Machine-learning estimates, not calculations

LaPt₂(111)/Cu₂ZnGeSe₄(103) by ML-predicted r2SCAN+rVV10 (remark: this method failed a lab check: work of separation) -> interfacial work of separation 1.88 J/m^2
Bi₂Ru₂O₇(110)/ScB₁₂(110) by ML-predicted r2SCAN+rVV10 -> interfacial work of separation 3.56 J/m^2
Pm-3m LaSn3(110) on I-42d ZnSiAs2(110) by ML-predicted r2SCAN+rVV10 (remark: this method failed a lab check: work of separation) -> interfacial work of separation 1.07 J/m^2
Ir(110)/ZrSi₂(021) by ML-predicted r2SCAN+rVV10 -> interfacial work of separation 5.07 J/m^2
Ni(111)/delafossite-type PdCoO₂(01−12) by ML-predicted r2SCAN+rVV10 (remark: this method has passed no lab check, and failed one on pairs that react) -> interfacial work of separation 2.67 J/m^2
BaCu₂O₂(100)/YPO₄(110) by ML-predicted r2SCAN+rVV10 -> interfacial work of separation 0.85 J/m^2
NiAl(110)/Si₃N₄(0001) (β-silicon nitride type) by ML-predicted r2SCAN+rVV10 (remark: this method failed its lab check) -> interfacial work of separation 2.11 J/m^2
CaI₂(0001)/CaIn₂P₂(0001) by ML-predicted r2SCAN+rVV10 -> interfacial work of separation 0.28 J/m^2
Ti(10-10)/Cu₃Sn(001) by ML-predicted r2SCAN+rVV10 -> interfacial work of separation 3.24 J/m^2
Sr₃SnO(110)/Cr₂AlC(10-10) by ML-predicted r2SCAN+rVV10 -> interfacial work of separation 1.38 J/m^2
TiAl(101) on HfN(110) (rock salt structure) by ML-predicted r2SCAN+rVV10 (remark: this method has passed no lab check, and failed one on pairs that react) -> interfacial work of separation 3.35 J/m^2
Cu₆Sn₅(100)/SrV₂O₆(001) by ML-predicted r2SCAN+rVV10 (remark: this method failed a lab check: work of separation) -> interfacial work of separation 0.62 J/m^2
Ag(001)/C-terminated ζ-Fe2N-type W₂C(110) by ML-predicted r2SCAN+rVV10 (remark: this method has passed no lab check, and failed one on pairs that react) -> interfacial work of separation 2.17 J/m^2
TiTe₂(0001)/Os(0001) by ML-predicted r2SCAN+rVV10 -> interfacial work of separation 1.54 J/m^2
fcc Co(111)/RuGa₂(001) by ML-predicted r2SCAN+rVV10 (remark: this method failed a lab check: work of separation) -> interfacial work of separation 3.68 J/m^2
Pm-3m LaPb3(110) on P3221 SiO2(10-11) by ML-predicted r2SCAN+rVV10 (remark: this method failed a lab check: work of separation) -> interfacial work of separation 2.18 J/m^2
Cu(110)/AlGaN₂(100) [wurtzite (11-20)] by ML-predicted r2SCAN+rVV10 (remark: this method failed a lab check: work of separation) -> interfacial work of separation 1.88 J/m^2
tetragonal PbTiO₃(100)/MgAl₂O₄(100) by ML-predicted r2SCAN+rVV10 -> interfacial work of separation 2.21 J/m^2
Nb(110)/α-MoB-type WB(112) by ML-predicted r2SCAN+rVV10 (remark: this method has passed no lab check, and failed one on pairs that react) -> interfacial work of separation 4.85 J/m^2
SrHg(100)/LaRhO₃(001) by ML-predicted r2SCAN+rVV10 (remark: this method failed a lab check: work of separation) -> interfacial work of separation 2.96 J/m^2
ZrTe(11-20)/W₂B(001) by ML-predicted r2SCAN+rVV10 -> interfacial work of separation 2.74 J/m^2
P21/c MoO2(100) on Cmcm SrSn(010) by ML-predicted r2SCAN+rVV10 -> interfacial work of separation 1.34 J/m^2
Pn-3m Ag2O(110) on F-43m ThNiSn(110) by ML-predicted r2SCAN+rVV10 -> interfacial work of separation 4.76 J/m^2
TaB₂(10-11)/Ca₃SiO(110) by ML-predicted r2SCAN+rVV10 (remark: this method failed a lab check: work of separation) -> interfacial work of separation 1.59 J/m^2